Estimates, from a fitted model

# ML-estimated volume per atom [Å³]; ML-estimated thermal conductivity [W/(m K)]; ML-estimated enthalpy of formation [eV/atom]; ML-estimated melting temperature T_m [kelvins]; ML-estimated bulk modulus [GPa]
Ti3NbO8 (space group P1) | 10.7 2.66 -3.16 2000 200
CsNb4I11 | 35 0.91 -0.78 1000 19
Rh15Ir2Se15 | 17.0 5.1 -0.37 1400 140
AsH9C5Cl4O2F2 | 13.3 1.46 -0.57 340 9
C9H7I2NO3 | 13.0 1.69 -0.16 510 11
Ba2Cd2BSbO | 25 1.18 -1.15 1300 43
La4.5Pr0.5Bi3 | 33 1.66 -0.97 1900 54
Li2In2GeTe6 | 31 1.31 -0.53 860 24
NH7MoC3O2Cl6 | 15.1 1.50 -0.63 410 10
CoRu3 | 13.0 57 0.04 2000 280
Ca3ScCSe3F7 | 19.0 1.63 -2.98 1100 42
Sn3PFO4 (space group P2_13) | 17.4 1.71 -1.88 890 24
CeNi3S4 | 16.7 2.54 -1.05 1500 100
LiBrF4 | 14.2 0.98 -1.67 370 17
CrCeBr3 | 28 1.10 -1.67 1100 27
Cs0.56Rb0.44SnI3 | 44 0.295 -1.00 670 13